Neural-network predictions for real and hypothetical materials (not simulated directly)

Formula, Symmetry, System, Method, Activation barrier for hopping [eV]
Ni3B7O13Cl, F-43c, "Cl migration by the vacancy mechanism, charge: 3, path: the easiest", ML-HSE06 on a learned potential's paths, 2.14
hexagonal Cr3Nd2Ni6S8, "P-6m2, hexagonal", "Ni vacancy hopping, path: the easiest", ML-r²SCAN+rVV10 on a learned potential's paths, 1.09
Sr3SmIrO6, R-3c, "Sr migration by the vacancy mechanism, charge: 2, path: the easiest", ML-HSE06 on a learned potential's paths, 1.55
cubic Al2CdO4, "Fd-3m, cubic", "Cd vacancy hopping, ion charge: 2, path: the easiest", ML-r²SCAN on a learned potential's paths, 0.53
cubic N2Sr3, "Ia-3, cubic", "N vacancy hopping, ion charge: -3, path: the easiest", ML-r²SCAN on a learned potential's paths, 1.62
HfCo4B, P6/mmm, "B migration by the vacancy mechanism, path: the easiest", ML-r²SCAN on a learned potential's paths, 2.05
cubic CdTe, "F-43m, cubic", "Te vacancy hopping, ion charge: -2, path: the easiest", ML-HSE06 on a learned potential's paths, 1.32
LiBa3TaO6, R-3c, "Ta migration by the vacancy mechanism, charge: 2, path: the easiest", ML-HSE06 on a learned potential's paths, 2.65
monoclinic Bi2MgS4, "C2/m, monoclinic", "Mg vacancy hopping, ion charge: 2, path: the easiest", ML-r²SCAN+rVV10 on a learned potential's paths, 1.19
cubic Hf7N8Ta, "Fm-3m, cubic", "N vacancy hopping, path: the easiest", ML-r²SCAN on a learned potential's paths, 2.90
triclinic O3TiZn, "P1, triclinic", "Ti vacancy hopping, ion charge: 3, path: the easiest", ML-r²SCAN on a learned potential's paths, 2.06
GeS, Pnma, "S migration by the vacancy mechanism, charge: -2, path: the easiest", ML-r²SCAN+rVV10 on a learned potential's paths, 0.72
Ba35PdO36, I-4m2, "Pd migration by the vacancy mechanism, charge: 2, path: the easiest", ML-HSE06 on a learned potential's paths, 2.37
monoclinic As2V, "C2/m, monoclinic", "As vacancy hopping, path: the easiest", ML-r²SCAN on a learned potential's paths, 0.65
orthorhombic BBaO4Y, "Pnma, orthorhombic", "diffusion of interstitial Ba, ion charge: 2, path: the easiest", ML-r²SCAN on a learned potential's paths, 0.46
orthorhombic CaO4Y2, "Pnma, orthorhombic", "diffusion of interstitial Ca, ion charge: 2, path: the easiest", ML-HSE06 on a learned potential's paths, 0.82